The numbers that follow are not calculations or measurements: all are machine-learned estimates of what the specified method would give. Some random noise has been added.

If ML-predicted hybrid DFT (HSE06) is used for substitutional Pd paired with substitutional Bi in Si-I, the resulting E_b (neutral defects, isolated defects minus complex) is about 1.6 eV.
Next is interstitial Cu attached to the dopant-decorated vacancy ZnV in diamond-cubic Ge (Fd-3m), where ML-predicted hybrid DFT (HSE06) puts the sequential binding energy (energy with which the preformed neutral cluster holds one further neutral interstitial) at 3.0 eV.
As for the Na-Zr pair (Na<sub>i</sub>–Zr<sub>i</sub>) in diamond-cubic Ge (Fd-3m, no. 227), the binding energy (neutral defects, positive = bound) with ML-predicted hybrid DFT (HSE06) comes out at 0.69 eV.
ML-predicted hybrid DFT (HSE06) | interstitial Fe added to the vacancy-dopant cluster N3V in α-Ge | attachment energy (one extra neutral interstitial joining a neutral cluster, positive if bound) | about 2.0 eV
The short answer is that the ML-predicted hybrid DFT (HSE06) pair binding energy (neutral pair from neutral constituents, isolated defects minus complex) for interstitial B next to interstitial B in diamond-cubic Ge (Fd-3m) is about 2.64 eV.
The table lists the ML-predicted hybrid DFT (HSE06) trapping energy (energy released when the neutral cluster binds one more neutral interstitial) for Zr at an interstitial site added to the S4V cluster in diamond-cubic Ge (Fd3̄m, No. 227) as 3.34 eV.
Property: binding energy (neutral pair from neutral constituents, energy released on pairing); system: an Au_Ge-Ti_Ge pair in diamond-cubic Ge (Fd-3m, cubic); ML-predicted hybrid DFT (HSE06) value: about 1.0 eV.
For the Ga2Mg2V cluster in diamond cubic Si (Fd-3m) (remark: all defects neutral), the ML-predicted hybrid DFT (HSE06) total binding energy is 6.4 eV.
The ML-predicted hybrid DFT (HSE06) data give the pair binding energy (isolated defects minus complex) for neutral pair from neutral constituents for the tellurium–cobalt complex (Te_Si–Co_i) in diamond cubic elemental silicon as 0.7 eV.
According to ML-predicted hybrid DFT (HSE06), the interstitial binding energy (relative to the existing neutral cluster and a distant neutral interstitial, positive if bound) for an interstitial Sc atom added to a dopant-vacancy complex of composition Mg2V in diamond cubic Si equals 2.7 eV.
We report the ML-predicted hybrid DFT (HSE06) binding energy Eb (neutral pair from neutral constituents, positive means attraction) for a carbon–gold defect pair (Cᵢ–Au_Ge) in zinc-blende SiGe (F4̄3m, No. 216, ordered arrangement of the alloy atoms) as about 0.71 eV.
ML-predicted hybrid DFT (HSE06) capture energy (drop in energy on adding one neutral interstitial to the neutral cluster) for an interstitial C atom trapped by the Ge2V cluster in Si-I: 5.5 eV.
ML-predicted hybrid DFT (HSE06) | a vacant site bordered by one Ge in substitutional positions in Si-I after capturing the Fe interstitial | interstitial detachment energy (cost of moving the added interstitial far from the cluster, all species neutral) | 3.67 eV
